Machine-learning estimates, not calculations

{"compound": "P-3m1 Er2O2Se(01-11) on I4/mmm Rb2HgO2(001)", "method": "estimated r2SCAN+rVV10", "work of separation [J/m²]": 0.3}
{"compound": "Cmcm ZrGe2(021) on I41/amd Sn(110)", "method": "estimated r2SCAN+rVV10", "work of separation [J/m²]": 1.4}
{"compound": "I4/mmm TiH2(101) on I4/mmm La2O2Te(103)", "method": "estimated r2SCAN+rVV10", "remark": "this method failed a lab check: work of separation", "work of separation [J/m²]": 0.9}
{"compound": "rock salt-type ZrC(001) with a La(111) overlayer", "method": "estimated r2SCAN+rVV10", "remark": "this method has passed no lab check, and failed one on pairs that react", "work of separation [J/m²]": 2.2}
{"compound": "SiC(110) [F-43m]/BaCeO3(001) [Pnma] interface", "method": "estimated r2SCAN+rVV10", "work of separation [J/m²]": 2.3}
{"compound": "Ti2AlC(0001) [P6_3/mmc]/ScRh3(111) [Pm-3m] interface", "method": "estimated r2SCAN+rVV10", "work of separation [J/m²]": 4.9}
{"compound": "I4/mcm W2B(211) on Pm-3m BaNbO3(100)", "method": "estimated r2SCAN+rVV10", "work of separation [J/m²]": 2.7}
{"compound": "TiB2(10-11) [P6/mmm]/Cu(100) [Fm-3m] interface", "method": "estimated r2SCAN+rVV10", "work of separation [J/m²]": 3.2}